Estimated by a model fitted to DFT

At the ML-r2SCAN+rVV10 level, a film of P21/c Pt5Se4(001) on Pnnm In4Te3(010) (remark: this method failed a lab check: work of separation) shows a work of separation of 0.55 J/m².
At the ML-r2SCAN+rVV10 level, a film of I-43d Bi4Ge3O12(110) on F-43m ZnTe(110) shows a work of separation of 0.48 J/m².
At the ML-r2SCAN+rVV10 level, a film of Pm-3m Ba3SnO(110) on Fm-3m NdTe(100) shows a work of separation of 0.59 J/m².
At the ML-r2SCAN+rVV10 level, a film of P63/mmc Mg(0001) on Pm-3m TmTl(110) shows a work of separation of 1.46 J/m².
According to ML-r2SCAN+rVV10, P63/mcm Ti5Si3(10-11) on Pnnm InS(010) (remark: this method failed a lab check: work of separation) has a work of separation of 3.03 J/m².
According to ML-r2SCAN+rVV10, a film of Cmcm ZrGe2(001) on Fd-3m SrPd2(110) has a work of separation of 2.52 J/m².
According to ML-r2SCAN+rVV10, a film of Rh(111) on Cu2O(111) (remark: this method failed a lab check: a work of adhesion's change between two substrates) has a work of separation of 2.31 J/m².
According to ML-r2SCAN+rVV10, P63/mmc Pt2Si3(0001) on Cmc21 Cs2Se3(110) (remark: this method failed a lab check: work of separation) has a work of separation of 0.65 J/m².
According to ML-r2SCAN+rVV10, a film of P-62m Pd2Si(0001) on P63/mmc Sr(0001) has a work of separation of 2.11 J/m².
At the ML-r2SCAN+rVV10 level, a film of Tl(0001) on Y2Si2O7(111) (remark: this method failed a lab check: a work of adhesion's change between two substrates) shows a work of separation of 0.49 J/m².
According to ML-r2SCAN+rVV10, I41/a BaWO4(112) on Pnma Ca2Sn(001) has a work of separation of 1.08 J/m².
According to ML-r2SCAN+rVV10, Im-3m W(100) on Fd-3m ScNi2(110) has a work of separation of 5.1 J/m².
At the ML-r2SCAN+rVV10 level, a film of Fm-3m VH2(111) on P6/mmm ThIr5(10-10) shows a work of separation of 3.13 J/m².
According to ML-r2SCAN+rVV10, a film of P63/mmc Ti2AlC(0001) on Fd-3m HfMo2(111) has a work of separation of 5.46 J/m².
At the ML-r2SCAN+rVV10 level, a film of Pm-3m NiAl(110) on R-3m Ti5Al2C3(0001) shows a work of separation of 4.17 J/m².
At the ML-r2SCAN+rVV10 level, Pnma BaBr2(100) on P21/c TaON(100) shows a work of separation of 0.95 J/m².
According to ML-r2SCAN+rVV10, a film of P21/c Pt5Se4(001) on Pm-3m MgPd(100) has a work of separation of 2.1 J/m².
At the ML-r2SCAN+rVV10 level, a film of P-3m1 Sb2Te(0001) on Pm-3m Po(100) shows a work of separation of 0.44 J/m².
At the ML-r2SCAN+rVV10 level, a film of Pm-3m TbMg(100) on Pm-3m NiAl(110) shows a work of separation of 2.6 J/m².
At the ML-r2SCAN+rVV10 level, a film of Fd-3m NdMg2(111) on Pnma Cr3C(010) shows a work of separation of 3.51 J/m².
At the ML-r2SCAN+rVV10 level, a film of P42/nmc ZrO2(001) on Cc Cu2SiS3(010) shows a work of separation of 0.78 J/m².
According to ML-r2SCAN+rVV10, P63/mmc MnSb(10-10) on Cmcm AgCuS(010) (remark: this method failed a lab check: work of separation) has a work of separation of 1.01 J/m².
According to ML-r2SCAN+rVV10, a film of I4/mmm In(101) on Fm-3m Ni(110) has a work of separation of 3.08 J/m².
According to ML-r2SCAN+rVV10, a film of P-6m2 NbN(10-11) on P63/mmc Ti2GaN(0001) has a work of separation of 3.96 J/m².